{"compound": "glassy Ge₇Sb₉Se₃₀S₅₄ (at.%)", "method": "ML-r²SCAN+D3", "remark": "a learned potential made the glass", "formation energy [eV per atom]": -0.01}
{"compound": "amorphous Se71Sc22Y7 oxide", "method": "ML-DFT-r2SCAN", "remark": "a learned potential made the glass", "formation energy [eV per atom]": -2.01}
{"compound": "glassy (SiO₂)₀.₈₇(MgO)₀.₀₉₃(Sc₂O₃)₀.₀₃₆", "method": "ML-DFT-r2SCAN", "remark": "a learned potential made the glass", "formation energy [eV per atom]": -2.95}
{"compound": "amorphous Ge17Ga16S8Se59", "method": "ML-r²SCAN+D3", "remark": "a learned potential made the glass", "formation energy [eV per atom]": -0.34}